{"formula": "NbCr2/Ge(100) interface", "xc": "ML-r2SCAN with HSE06 band edges", "remark": "this method failed a lab check", "electron barrier [eV]": 0.51}
{"formula": "Bi2Mg8O11", "sg": "Aem2", "xc": "ML-r2SCAN", "formation energy [eV/atom]": -2.54}
{"formula": "CuMg2V2O8", "sg": "P21/c, No. 14", "xc": "ML-r2SCAN", "remark": "without LO-TO splitting", "highest zone-center phonon [cm-1]": 928}
{"formula": "crystalline IrTl on top of Al2O3, with 4.5 interfacial O atoms per nm²", "xc": "ML-r2SCAN", "remark": "a learned potential made the glass; this method failed a lab check", "effective work function [eV]": 5.16}
{"formula": "ZnRu3B2", "sg": "P6222, No. 180", "xc": "ML-PBEsol", "resistivity at 300 K [μΩ cm]": 49}
{"formula": "GeB2As4O11", "sg": "C2, No. 5", "xc": "ML-HSE06", "remark": "without LO-TO splitting", "highest zone-center phonon [cm-1]": 1309}
{"formula": "Er2Hf5In2H8", "sg": "P2/m, No. 10", "xc": "ML-r2SCAN", "remark": "4f levels left out", "predicted band gap [eV]": 0.00}
{"formula": "amorphous AgGeTeSe (atomic ratio Ag:Ge:Te:Se = 18:24:27:31)", "xc": "ML-r2SCAN+rVV10", "remark": "a learned potential made the glass", "density [g/cm³]": 5.74}
{"formula": "Ba8MgAg3O4", "sg": "P-4", "xc": "ML-r2SCAN, quasi-harmonic to first order", "mean linear thermal expansion at 300 K by r2SCAN [10⁻⁶/K]": 17.2}
{"formula": "Al0.75In0.25Sb–InP0.625As0.375 heterointerface, coherently strained to (001)-oriented InAs", "xc": "ML-HSE06 + spin-orbit coupling", "remark": "this method failed a lab check", "hole barrier from the first layer into the second [eV]": 0.57}
{"formula": "Fm-3m Cu(110) on P-1 In4Sn3O12(100)", "xc": "ML-r2SCAN+rVV10", "remark": "this method failed a lab check", "work of separation [J/m²]": 1.74}
{"formula": "SrRu2O6", "sg": "P-31m", "xc": "ML-r2SCAN", "remark": "without LO-TO splitting", "highest zone-center phonon [cm-1]": 665}
{"formula": "ZrAl11Ga3Ir3", "sg": "Imm2, No. 44", "xc": "ML-r2SCAN", "plasma frequency [eV]": 3.19}
{"formula": "Tl(0001) coating on orthorhombic perovskite-structured NaTaO3(120)", "xc": "ML-r2SCAN+rVV10", "remark": "this method failed a lab check", "work of separation [J/m²]": 0.31}
{"formula": "GaAs/In0.8125Al0.1875As0.25P0.75 on GaAs(001)", "xc": "ML-HSE06 + spin-orbit coupling", "remark": "this method failed a lab check", "hole barrier from the first layer into the second [eV]": 0.26}
{"formula": "In0.1875Al0.8125P/Al0.25Ga0.75As0.6875Sb0.3125 on InP(001)", "xc": "ML-HSE06 + spin-orbit coupling", "remark": "this method failed a lab check", "hole barrier from the first layer into the second [eV]": -0.82}
{"formula": "KLi2TaSe4", "sg": "I-42m, No. 121", "xc": "ML-HSE06+D3", "predicted band gap [eV]": 2.76}
{"formula": "monolayer ZrSe2 on 1T-TaSe2", "xc": "ML-r2SCAN+rVV10 with HSE06 band edges", "remark": "this method failed a lab check", "electron barrier [eV]": 0.26}
{"formula": "β-AlGaO3–β-Al0.5In0.25Ga1.25O3 heterointerface, coherently strained to (001)-oriented β-Al1.25Ga0.75O3", "xc": "an ML model of a dielectric-dependent hybrid + spin-orbit coupling", "remark": "this method failed a lab check", "electron barrier from the first layer into the second [eV]": -0.86}
{"formula": "monolayer WSe2 on TaN(100)", "xc": "ML-r2SCAN+rVV10 with HSE06 band edges", "remark": "this method failed a lab check", "electron barrier [eV]": 0.44}
{"formula": "2L-ReSeTe", "xc": "ML-r2SCAN+rVV10", "remark": "this method failed a lab check", "work of separation [J/m²]": 0.336}
{"formula": "amorphous GaSiSb (atomic ratio Ga:Si:Sb = 10:12:78)", "xc": "ML-r2SCAN+D3", "remark": "a learned potential made the glass", "predicted gap without tail states [eV]": 1.10}
{"formula": "K8H3Br4Cl", "sg": "R-3m, No. 166", "xc": "ML-r2SCAN+rVV10", "electron effective mass [m_e]": 0.68}
{"formula": "NaLaYCu3O5", "sg": "Cm, No. 8", "case": "neutral O vacancy, oxygen chemical potential at its upper limit", "xc": "ML-r2SCAN", "formation energy [eV]": 4.50}